None of the values below was calculated or measured; each is a machine-learned estimate of what the named method would yield. Some random noise has been added.

System: the nearest-neighbour pair of one Mn atom in place of a host W atom and substitutional As on the S site in ML WS2; functional: ML-estimated HSE; complex binding energy (sum of the two neutral formation energies minus that of the neutral pair): 1.4 eV.
ML-estimated HSE puts the pairing energy (neutral defects, > 0 is attractive) for a Bi_C-Mo_i pair in carbon (Fd-3m) at 0.8 eV.
With the ML-estimated HSE functional, the association energy (neutral defects, isolated defects minus complex) for Hf on N's site next to Ni on Si's site in Si2N2O (Cmc21) works out to 5.67 eV.
For interstitial Cl next to interstitial Pd in CuAu-I ordered InGaAs2 (P-4m2, an ordered alloy), ML-estimated HSE gives the binding energy (positive if they attract) (between neutral defects) as 0.9 eV.
For the binding energy (separated minus paired, all defects neutral) for a single Mo vacancy next to Li substituting for Mo in ML MoSe2, the ML-estimated HSE value is 1.2 eV.
ML-estimated HSE puts the association energy (neutral pair from neutral constituents, positive if bound) for Se on As's site next to interstitial F in zinc-blende GaAs (F-43m) at 1.80 eV.
For reference, the ML-estimated HSE binding energy (neutral pair from neutral constituents, positive means attraction) for a Ge–Nb defect pair (Ge_W–Nb_W) in tungstenite (WS2) (P6_3/mmc) is -0.07 eV.
[ML-estimated HSE] The neutral-pair binding energy (positive when the pair is more stable than its separate neutral parts) for ML MoTe2 containing vanadium at a site normally held by Te and the Na-on-Te substitution as nearest neighbours is 0.75 eV.
According to ML-estimated HSE, the binding energy for neutral pair from neutral constituents (positive = bound) for a defect pair of P on the O site and Ba on the Hf site in monoclinic HfO2 equals 2.5 eV.
Our ML-estimated HSE estimate of the binding energy (positive if they attract) (between neutral defects) for the Fe_B–N_i complex in BN (F-43m, cubic) is about 1.2 eV.
Modelling Bi_Zr–Pt_i in HfZrO4 (Pc, an ordered alloy) with ML-estimated HSE, one finds that the pairing energy (isolated defects minus complex) for neutral pair from neutral constituents is 1.4 eV.
Modelling a Ru interstitial defect next to a Hf interstitial defect in bromellite (BeO) with ML-estimated HSE, one finds that the binding energy E_b for neutral pair from neutral constituents (positive if bound) is about 1.0 eV.
With exchange and correlation described by ML-estimated HSE, the binding energy of the complex (neutral defects, positive if bound) for a complex of Ba incorporated on the Si sublattice and Sb incorporated on the C sublattice in 4H-SiC (P63mc, no. 186) is 1.04 eV.
According to ML-estimated HSE, the binding energy (positive if they attract) (between neutral defects) for Bi on Ge's site next to Si on O's site in rutile GeO2 (P42/mnm) equals about 3.4 eV.
When a pair made of a carbon self-interstitial and a copper-on-silicon substitution in 3C-silicon carbide (F-43m) is treated with ML-estimated HSE, the association energy for neutral pair from neutral constituents (energy cost of separating the pair) is about 2.89 eV.
Going by ML-estimated HSE, the binding energy for neutral defects (isolated defects minus complex) for Mn on Ga's site next to interstitial Sc in zinc-blende GaSb (F-43m) should be 1.50 eV.
The ML-estimated HSE data give the Eb (positive = bound) for neutral pair from neutral constituents for a complex of Li at an interstitial site and Co at an interstitial site (Li_i–Co_i) in wurtzite beryllium oxide as 1.0 eV.
If you need the association energy (positive = bound) for neutral defects for a Moᵢ-Hfᵢ pair in 4H-SiC (P6₃mc, No. 186), ML-estimated HSE gives 2.57 eV.
